ML-r²SCAN with HSE06 band edges gives the Cd2SeTe(001)/Y3Ge5 interface (remark: this method failed a lab check) an n-SBH of -0.3 eV.